At the ML-r2SCAN+rVV10 with HSE06 band edges level, Imma Zn2SnO4(100) [spinel (110)] on Fm-3m NaBr(100) shows a VBM of the film relative to the substrate of -0.03 eV.